formula & space group & case & theory & work function φ [eV] \\
\hline
Cs$_{2}$ScCl$_{4}$ (0 0 1) surface & I4/mmm, #139 & - & ML-r2SCAN+rVV10 & 1.85 \\
TaV$_{4}$Si$_{3}$ (2 1 1) surface & I4/mcm, #140 & - & ML-r2SCAN meta-GGA & 4.32 \\
ScHf$_{4}$C$_{5}$ (3 1 0) surface & I4/m, #87 & - & ML-r2SCAN meta-GGA & 4.52 \\
Ca$_{2}$GaN (1 0 1) surface & Cmcm, #63 & - & ML-r2SCAN meta-GGA & 2.89 \\
ScCo$_{3}$C (2 2 1) surface & Pm-3m, #221 & - & ML-r2SCAN meta-GGA & 3.99 \\
BaSrRu$_{2}$Si$_{2}$ (1 0 1) surface & P4mm, #99 & - & ML-r2SCAN+rVV10 & 3.29 \\
PtAu8 & I4/mmm & (110) surface & ML-r2SCAN meta-GGA & 5.20 \\
SrRuIrSi$_{2}$ (1110) surface & I-4m2, #119 & - & ML-r2SCAN meta-GGA & 3.58 \\
SnAl & P4/nmm & (110) surface & ML-r2SCAN meta-GGA & 4.22 \\
La$_{3}$FeAu (2 0 1) surface & C2/m, #12 & - & ML-r2SCAN meta-GGA & 2.72 \\
Fe3Zn5 & P4/mmm & (111) surface & ML-r2SCAN meta-GGA & 4.30 \\
MnRe$_{2}$O$_{6}$ (10-10) surface & P-31m, #162 & - & ML-r2SCAN meta-GGA & 4.86 \\